Estimated by a model fitted to DFT

* film of tetragonal CoPt(001) on orthorhombic BaSiN2(010): surrogate r2SCAN+rVV10 (remark: this method failed a lab check: work of separation) work of separation 0.74 J/m²
* film of hexagonal Nb2GaC(0001) on monoclinic Pt3Si(110): surrogate r2SCAN+rVV10 work of separation 5.34 J/m²
* Pnma AlO2H(100) on R-3c TeO3(11-20): surrogate r2SCAN+rVV10 work of separation 1.98 J/m²
* film of orthorhombic PtSi(011) on cubic Na(100): surrogate r2SCAN+rVV10 work of separation 1.62 J/m²
* P63/mmc Lu(10-11) on Pnnm CaBr2(100): surrogate r2SCAN+rVV10 (remark: this method failed a lab check: work of separation) work of separation 0.8 J/m²
* film of cubic CsPbBr3(100) on orthorhombic SrHfO3(001): surrogate r2SCAN+rVV10 work of separation 0.83 J/m²
* film of orthorhombic Ti2Se(100) on hexagonal Zr2InN(10-10): surrogate r2SCAN+rVV10 work of separation 2.5 J/m²
* film of cubic TiIr3(111) on hexagonal Tm(0001): surrogate r2SCAN+rVV10 work of separation 4.39 J/m²
* film of cubic Ag(100) on rhombohedral PtCoO2(0001): surrogate r2SCAN+rVV10 work of separation 3.74 J/m²
* Pm-3m UO3(100) on Fm-3m Ba2MgWO6(100): surrogate r2SCAN+rVV10 work of separation 2 J/m²
* Pt3Sn(111) on BN(110) (zinc blende structure): surrogate r2SCAN+rVV10 (remark: this method failed its lab check) work of separation 1.04 J/m²
* R-3m PdCoO2(0001) on Pbam Ca2SnO4(010): surrogate r2SCAN+rVV10 (remark: this method failed a lab check: work of separation) work of separation 2.46 J/m²